Estimates only: a machine-learned model predicted what each named method would give, and no value below is a calculation or measurement. Some random noise has been added.

When one Na atom in an interstitial position at the interface of Sb on Si(001) (remark: an idealized interface) is treated with surrogate r2SCAN, the interface segregation energy (lowest-energy interface site minus semiconductor bulk site) is -2.4 eV.
The interfacial dopant segregation energy obtained with surrogate r2SCAN for Zn on a host lattice site at the interface of Si(001) with an overlayer of amorphous La2O3 (remark: an idealized interface; a learned potential made the glass) is -0.03 eV.
Q: What is the surrogate r2SCAN bulk-to-interface transfer energy (dopant energy at the best interface site minus that in the semiconductor) for an interface between Ti3Au and Si(001) containing substitutional Be on the Si site (remark: an idealized interface)? A: -1.9 eV.
At the surrogate r2SCAN level, the work of separation (relaxed separated slabs minus the joined interface, per unit area, with the impurity on its preferred side) for a layer of Au(111) on a substrate of Ti-ended TiB2(0001) (aluminium diboride structure) with Mg impurities at 7.2e14 cm⁻² sandwiched between them (remark: not checked against measurements) is 3.0 J/m².
What does surrogate r2SCAN+rVV10 give for the relaxed work of separation (cost per unit area of detaching the film, with the impurity on the more favourable face) of Pt(001) on Hf-ended SrHfO3(010) (orthorhombic perovskite structure) with Cl impurities at 1.1e15 cm⁻² where the two meet (remark: this method failed a lab check: a work of adhesion's change between two substrates)? about 0.9 J/m2.
Going by surrogate HSE06, the incremental interstitial binding energy for the dopant-decorated vacancy N2V in germanium after capturing interstitial Ag (remark: all defects neutral) should be 3.4 eV.
Surrogate r2SCAN | As on the Si sublattice at the junction of Tl and Si(001) (remark: an idealized interface) | interface segregation energy | -0.77 eV
